# Output of a DFT surrogate for real and hypothetical materials (not simulated directly)

We ran ML-r2SCAN+rVV10 on amorphous S27Ge22In21Te30 (remark: a learned potential made the glass) and found that its Young's modulus is 30 GPa.
When a-(SiO2)0.901(K2O)0.077(Li2O)0.022 is calculated with ML-r2SCAN+rVV10 (remark: a learned potential made the glass), the formation energy relative to the pure elements is -2.9 eV atom⁻¹.
We ran ML-HSE06 on triclinic Pd2InF7(01-1) (P-1) (from the bulk band edges) and found that its ionization potential (IP) is 8.4 eV.
When LaTa2Ga5Pt2 (F-43m) is calculated with ML-r2SCAN, the plasma energy is 1.9 eV.
We ran an ML model of a dielectric-dependent hybrid with spin–orbit coupling on the interface of β-Al1.25In0.5Ga0.25O3 with β-Ga1.25Al0.75O3 on a (001) β-Ga2O3 substrate (remark: this method failed a lab check) and found that its ΔEv (β-Al1.25In0.5Ga0.25O3 relative to β-Al0.75Ga1.25O3) is -0.1 eV.
When the interface of LaAlO3 with NaSbO3 on a (001) SrTiO3 substrate is calculated with an ML model of a dielectric-dependent hybrid with spin–orbit coupling (remark: this method failed a lab check), the ΔEv (LaAlO3 relative to NaSbO3) is 0.8 eV.
We ran ML-r2SCAN on the (110) surface of LaNi2Ir5 (Immm) and found that its work function is 4.0 eV.
We ran ML-r2SCAN on CaHoCoB7 (F222) and found that its bulk modulus B is 176 GPa.
We ran ML-r2SCAN on a learned potential's paths on Co vacancy diffusion in tetragonal Co3SbS4 (I-42m) (path: the easiest) and found that its activation barrier for hopping is 1.2 eV.
We ran ML-r2SCAN on tetragonal Ti5AsP2Pt5Rh6 (P4mm) and found that its predicted band gap Eg is 0.0 eV.
When triclinic HgMoO4(1-11) (P-1) (from the bulk band edges) is calculated with ML-r2SCAN, the ionization potential (IP) is 7.5 eV.
We ran ML-r2SCAN on tetragonal Y2Ti (I4/mmm) and found that its G is 26 GPa.
When the ZnSe(001)–Nb4N5 interface is calculated with ML-r2SCAN with HSE06 band edges (remark: this method failed a lab check), the electron injection barrier is 1.1 eV.
When rhombohedral Ba2LaNbO6 (R-3) is calculated with ML-r2SCAN (remark: without LO-TO splitting), the highest optical phonon frequency at Γ is 776 cm⁻¹.
When Ra3La5Ga2N3O9 (Pca21) (at 300 K) is calculated with ML-r2SCAN, the lattice thermal conductivity without isotope scattering is 1.5 W/m-K.
We ran ML-r2SCAN with hybrid band edges on amorphous ZnO on GaAs (remark: a learned potential made the glass; this method failed a lab check) and found that its conduction-band offset ΔEc (barrier for electrons) is -0.5 eV.